| crystal | symmetry | system | method | valence band maximum below the vacuum level [eV] |
|---|---|---|---|---|
| strontium chromate (SrCrO<sub>4</sub>) | I4<sub>1</sub>/amd, tetragonal | (101) facet, from the bulk band edges | ML-HSE06 | 6.54 |